Predictions of a model fitted to DFT for real and hypothetical materials (not simulated directly)

ML-r2SCAN run on Ca₂Si₂NiBRh₄ (Cmmm, orthorhombic) finished: estimated band gap = 0.00 eV
ML-r2SCAN run on InGe₃N₅ (Pca2₁, orthorhombic) finished: estimated band gap = 1.78 eV
ML-r2SCAN run on Ca₂Au₄VSn₃ (P4̄m2, tetragonal) finished: estimated band gap = 0.00 eV
ML-r2SCAN run on In₃TeSe₃ (P6₃/m, hexagonal) finished: estimated band gap = 0.00 eV